formula  space group  case  theory  remark  result
rhombohedral Sb₂TeSe₂(0001) deposited on orthorhombic YCuS₂(001)  -  -  ML-r2SCAN+rVV10 with HSE06 band edges  -  ΔEv (Sb₂TeSe₂ relative to YCuS₂) 0.85 eV
tetragonal LiIn₄GaSe₈  P-42m  -  ML-r2SCAN+rVV10  -  formation enthalpy -0.77 eV per atom
monoclinic ordered GeI₀.₈Br₁.₂  C2/m  -  ML-r2SCAN and r2SCAN+rVV10  -  optical permittivity ε_opt 6.32
tetragonal V₃B₂(100)/cubic YPt₂(110) interface  -  -  ML-r2SCAN+rVV10  this method failed a lab check  work of separation 4.32 J/m2
trigonal NbGa₃W₂Se₉  P312  -  ML-r2SCAN meta-GGA  -  formation enthalpy -0.69 eV per atom
tetragonal SrNi₆O  P4/mmm  -  ML-r2SCAN meta-GGA  -  shear modulus 61 GPa
monoclinic RbAuSe₂  C2/m  -  ML-r2SCAN meta-GGA  -  ε_elec from r2SCAN 6.99
tetragonal Sc₄TiV₄Sn  P-4  -  ML-PBEsol with spin–orbit coupling  -  resistivity ρ at 300 K 214 μΩ·cm
trigonal CsSr₂ScGe₂O₈  P-3m1  -  ML-r2SCAN meta-GGA  -  bulk modulus K 95 GPa
interface between Ga₃Be and a-ZrO₂, with 7 O/nm² at the interface  -  -  ML-r2SCAN meta-GGA  a learned potential made the glass  unrelaxed work of separation 3.71 J/m2
monoclinic RuVTe₃  P2₁/m  neutral v_V center, V-rich growth conditions  ML-r2SCAN meta-GGA  -  formation enthalpy 2.06 eV
tetragonal Mg₂GaSb₃  P-4m2  -  ML-r2SCAN, from the Fermi surface  -  mean plasma energy ħω_p 3.72 eV
amorphous Zr₄₈S₅₂  -  -  ML-r2SCAN+rVV10  a learned potential made the glass  Young modulus 105 GPa
tetragonal Sr₅Te₅MoAs₅Se₆  I4/mmm  -  ML-r2SCAN meta-GGA  -  estimated bandgap 0.00 eV
trigonal Y₆Ni₂SnPt₅  P3₁12  -  ML-r2SCAN meta-GGA  -  bulk modulus K 109 GPa
(041) orthorhombic Ba₂YInSe₅ surface  Cmc2₁  from the bulk band edges  ML-r2SCAN+rVV10  -  ionization potential (IP) 5.39 eV
rhombohedral ThHOI  R-3m  -  ML-HSE06+D3  -  estimated bandgap 3.69 eV
orthorhombic La₆Hf₂₄GeB₃Au  Amm2  -  ML-r2SCAN meta-GGA  -  unscreened plasma frequency 1.89 eV
Rb4Mn7Ni14Ag13  Imm2  (010) surface  ML-RPBE  -  DFT-RPBE adsorption energy E_ads of H 0.00 eV
calcium ferrite-type SrIn₂O₄  -  -  ML-r2SCAN meta-GGA  -  mean linear CTE at 300 K 9.3 ×10⁻⁶ K⁻¹
orthorhombic TiSnS₃  Pnma  -  ML-r2SCAN+rVV10  -  bulk modulus K 35.0 GPa
Hg0.125Zn0.875Te/Al0.875Ga0.125As0.75Sb0.25 on Zn0.125Cd0.875Se(001)  -  -  ML-HSE06 with spin–orbit coupling  this method failed a lab check  ΔEv (Hg₀.₁₂₅Zn₀.₈₇₅Te relative to Al₀.₈₇₅Ga₀.₁₂₅As₀.₇₅Sb₀.₂₅) 0.08 eV
Al3Mo on amorphous ZrO2  -  -  ML-r2SCAN meta-GGA  a learned potential made the glass  unrelaxed work of separation 1.90 J/m2
tetragonal InSCl  P4/nmm  one chlorine and one sulfur atom with their lattice sites swapped, charge: 0  ML-r2SCAN meta-GGA  -  ΔE for site exchange of a nearby atom pair 0.84 eV
orthorhombic Sc₄PdAu₃  Pmmm  -  ML-r2SCAN meta-GGA  -  shear modulus 39.3 GPa
monoclinic N₆S₅  C2/c  -  ML-r2SCAN+rVV10  -  electron effective mass m* 3.1 m_e
β-Al1.5In0.25Ga0.25O3/β-Al0.5In0.25Ga1.25O3 on β-Al0.75Ga1.25O3(001)  -  -  an ML model of a dielectric-dependent hybrid with spin–orbit coupling  this method failed a lab check  ΔEv (β-Al₁.₅In₀.₂₅Ga₀.₂₅O₃ relative to β-Al₀.₅In₀.₂₅Ga₁.₂₅O₃) -0.36 eV
interface of Zn₀.₁₂₅Cd₀.₈₇₅Se₀.₈₇₅Te₀.₁₂₅ with In₀.₅₆₂₅Ga₀.₄₃₇₅As₀.₃₁₂₅Sb₀.₆₈₇₅, coherently strained to (110)-oriented In₀.₁₂₅Ga₀.₈₇₅Sb  -  -  ML-HSE06 with spin–orbit coupling  this method failed a lab check  ΔEc (In₀.₅₆₂₅Ga₀.₄₃₇₅As₀.₃₁₂₅Sb₀.₆₈₇₅ relative to Zn₀.₁₂₅Cd₀.₈₇₅Se₀.₈₇₅Te₀.₁₂₅) 0.12 eV
triclinic AlZnGa₂CuSe₅S₃  P-1  -  ML-r2SCAN meta-GGA  -  ε_elec from r2SCAN 6.75
TaN-terminated TaN(10−11) (tungsten carbide type) covered by Zr(0001)  -  -  ML-r2SCAN+rVV10  this method failed a lab check  work of separation 4.11 J/m2
monoclinic KNaVO₂F₃  P2₁/c  -  ML-r2SCAN meta-GGA  -  hole mass 13.3 m_e
Y3GeO5(OH)3  C2/m  -  ML-r2SCAN meta-GGA  -  electron effective mass m* 0.52 m_e